- BiAlF6 (R-3, no. 148): ML-DFT (r2SCAN) polaron-renormalized electron effective mass 3.28 mₑ
- Ca3BiP (Pnma): ML-DFT (r2SCAN) polaron-renormalized electron effective mass 0.250 mₑ
- SrNd2ZnO5 (I4/mcm, no. 140): ML-DFT (r2SCAN) polaron-renormalized electron effective mass 1.21 mₑ
- Ba3Ra2Si2Pb3O15 (Pbcn, no. 60): ML-DFT (r2SCAN) polaron-renormalized electron effective mass 0.63 mₑ